1. RaAl₂Si₂O₈ (Cmce, orthorhombic): ML-DFT-r2SCAN predicted energy band gap 5.35 eV
2. As₂Se₂S (P1̄, triclinic): ML-r2SCAN+rVV10 predicted energy band gap 1.11 eV
3. Ca-Sn-Pd-Ru compound Ca₂Sn₁₂PdRu (Cmm2, orthorhombic): ML-DFT-r2SCAN predicted energy band gap 0.00 eV
4. La5Ru15V4 (P4/mmm): ML-DFT-r2SCAN predicted energy band gap 0.00 eV